Every entry in this file is a machine-learned estimate of what the listed functional would return, not a calculated or measured result. Some random noise has been added.

The ML-estimated r2SCAN result for the relaxed work of separation (cost per unit area of detaching the film, with the impurity on the more favourable face) of an overlayer of NiAl(110) on B-ended aluminium diboride-type ZrB2(0001) with H at an areal density of 13.8 nm^-2 at the buried interface (remark: not checked against measurements) is 0.41 J/m².
The relaxed work of separation (cost per unit area of detaching the film, with the impurity on the more favourable face) that ML-estimated r2SCAN assigns to a film of TiAl(101) on delafossite-type PtCoO2(01-12) with Si at an areal density of 8.7 nm^-2 at the interface (remark: not checked against measurements) is about 2.15 J/m2.
Note that the ML-estimated r2SCAN+rVV10 relaxed separation energy per unit area for the Bi(0001)/molybdenum disilicide-type MoSi2(101) boundary decorated with B at a dose of 8.3e14 cm^-2 (remark: this method has passed no lab check, and failed one on pairs that react) is about 0.7 J/m2.
Going by ML-estimated HSE06, the binding energy for a defect pair in Hf0.5Zr0.5O2 in hafnia's polar orthorhombic form, with Hf and Zr in alternate (001) planes with interstitial Na next to a single La atom replacing Zr (remark: all defects neutral) should be 4.9 eV.
